Estimates for ideal, clean interfaces

- tetragonal Nb5Se4 (110) covered by tetragonal TaMoN (001): surrogate r²SCAN+rVV10 work of separation 1.22 J/m²
- body-centered cubic Mo (110) covered by orthorhombic CrB (010): surrogate r²SCAN+rVV10 work of separation 5.4 J/m²
- Fm-3m Al(111) on Ibam V6Si5(110): surrogate r²SCAN+rVV10 work of separation 2.93 J/m²
- orthorhombic Ca2Si (100) covered by body-centered cubic Nb (100): surrogate r²SCAN+rVV10 (remark: this method failed a lab check: work of separation) work of separation 1.8 J/m²
- A15 Nb3Te (111) covered by hexagonal Dy (0001): surrogate r²SCAN+rVV10 work of separation 2.97 J/m²
- orthorhombic RuSb2 (110) covered by cubic SnF3 (110): surrogate r²SCAN+rVV10 work of separation 0.79 J/m²
- Os(0001) on KCl(001) (rock salt structure): surrogate r²SCAN+rVV10 (remark: this method failed a lab check: a work of adhesion's change between two substrates) work of separation 0.43 J/m²
- orthorhombic V3B4 (001) covered by body-centered cubic V (100): surrogate r²SCAN+rVV10 work of separation 7.01 J/m²